Estimates from a network trained on simulations for possibly hypothetical materials (not first-principles results):

With ML-r²SCAN, we obtain for Mn [I-43m] an imaginary dielectric function ε2 (interband only) at 5 eV of 8.19.
Calculations on Li₂Mo₂O₇ [P-1] with ML-HSE06 yield a mass density of 3.67 g/cm3.
With ML-r²SCAN, we obtain for Th₃InSn₂ [Pnma] a density of states at the Fermi energy including spin-orbit interaction of 0.574 per eV per atom.
Calculations on YScAu4Ga2 [P-6m2] with ML-r²SCAN yield an imaginary dielectric function ε2 (interband only) at 5 eV of 7.50.
With ML-r²SCAN, we obtain for LaMoCo₆ [P4/mmm] a minimum unscreened plasma energy over polarizations of 2.21 eV.
Calculations on Cs₂₄Cr₇CoAu₄₈ [P2₁/m] with ML-r²SCAN+U+rVV10 yield a splitting between the top valence band and the next same-spin band of 0.022 eV.
Calculations on CaCo₂Ni₄Ir [C2/m] with ML-r²SCAN yield an elastic stiffness constant C13 of 80 GPa.
Calculations on Ta₃AgSi [P4/mbm] with ML-r²SCAN yield a bare Drude plasma energy of 3.13 eV.